| crystal | symmetry | theory | remark | highest Γ-point phonon frequency [cm^-1] |
|---|---|---|---|---|
| Ca9Lu2O12 | C2/m | ML-HSE06 | without LO-TO splitting | 545 |
| Sr2V15NiRuO33 | #12 | ML-r2SCAN+U | without LO-TO splitting | 819 |
| RbSbO2 | #15 | ML-r2SCAN | without LO-TO splitting | 639 |
| ZnGa2Te3Se | #1 | ML-r2SCAN | without LO-TO splitting | 232 |
| Ca2FeTaO6 | #146 | ML-HSE06 | without LO-TO splitting | 832 |
| Zr4MnAsN2 | Imm2 | ML-r2SCAN | without LO-TO splitting | 523 |
| Li5PuO5 | #12 | ML-r2SCAN+U | without LO-TO splitting | 680 |
| LuAg3O6 | #115 | ML-r2SCAN | without LO-TO splitting | 639 |
| CsFe4Te4 | #47 | ML-r2SCAN | without LO-TO splitting | 255 |
| LiSc3V2Fe2O13 | #2 | ML-r2SCAN+U | without LO-TO splitting | 904 |
| Sr2CoSbO6 | #2 | ML-r2SCAN+U | without LO-TO splitting | 766 |
| Cs8K8Se7SO24 | #1 | ML-r2SCAN | without LO-TO splitting | 891 |
| ErAuO2 | #156 | ML-r2SCANh | without LO-TO splitting | 648 |
| Li2MoO2Cl4 | #14 | ML-r2SCAN | without LO-TO splitting | 1120 |
| NH4Cd2F5 | Pnma | ML-r2SCANh | without LO-TO splitting | 3432 |
| Sr6Sc3NbRh2O16 | #167 | ML-r2SCAN | without LO-TO splitting | 780 |
| V2Te3 | P6322 | ML-r2SCAN | without LO-TO splitting | 246 |
| La6Bi2SeS3O8 | Cc | ML-HSE06+D3 | without LO-TO splitting | 551 |
| C14H15ClN2O2S | #2 | ML-r2SCAN+rVV10 | without LO-TO splitting | 3211 |
| ZnIn2Te3S | #1 | ML-r2SCAN+rVV10 | without LO-TO splitting | 292 |
| Hf3Nb4Zn11Te24O4 | #164 | ML-r2SCAN | without LO-TO splitting | 604 |
| K2CsAlP2 | #5 | ML-r2SCAN+rVV10 | without LO-TO splitting | 394 |
| lutetium tantalate | #50 | ML-r2SCAN | without LO-TO splitting | 853 |
| Cs2Sn(OH)6 | P212121 | ML-r2SCAN | without LO-TO splitting | 3619 |
| Mg3Al2S6 | R3 | ML-r2SCAN+rVV10 | without LO-TO splitting | 479 |
| LaCoTcO6 | #163 | ML-r2SCAN+U | without LO-TO splitting | 751 |
| Ba2Mg2Ta4Os2O19 | #148 | ML-HSE06 | without LO-TO splitting | 886 |
| beryllium selenide | #160 | ML-r2SCAN | without LO-TO splitting | 577 |
| Sc2(SeO4)3 | #2 | ML-r2SCAN+U | without LO-TO splitting | 1008 |
| W3SO8 | #82 | ML-r2SCAN+D4 | without LO-TO splitting | 998 |
| Sr4OCl6 | P-4m2 | ML-r2SCAN | without LO-TO splitting | 379 |
| Zn3TeSe2 | Cc | ML-r2SCAN+rVV10 | without LO-TO splitting | 220 |